Properties predicted by machine learning for known or invented materials (not first-principles results):

We ran ML-HSE06 on Ho1 O12 P4 Rb1 [C2/c, #15] and found that its electronic contribution to the polarizability is 20 Å³ per formula unit. When Li3 Mn1 N3 Ra1 [P-1, #2] is calculated with ML-HSE06, the electronic contribution to the polarizability is 16 Å³ per formula unit. When Ga1 O6 Sc1 Se1 [Pmmn, #59] is calculated with ML-HSE06, the electronic contribution to the polarizability is 11 Å³ per formula unit. When Mo1 O1 S2 [P-62m, #189] is calculated with ML-HSE06, the electronic contribution to the polarizability is 11 Å³ per formula unit.